Surrogate-model predictions

half-Heusler TmNiSb (110) with an orthorhombic Zn2SnO4 (100) [spinel (110)] overlayer by ML-r2SCAN+rVV10 => work of separation 2.4 J/m²
orthorhombic LaRh (010) with a tetragonal ZrH2 (112) overlayer by ML-r2SCAN+rVV10 => work of separation 1.89 J/m²
AuCu3-type TmIn3 (111) with a C40 NbGe2 (0001) overlayer by ML-r2SCAN+rVV10 => work of separation 2.15 J/m²
monazite NdPO4 (010) with a tetragonal AgAlS2 (110) overlayer by ML-r2SCAN+rVV10 => work of separation 0.94 J/m²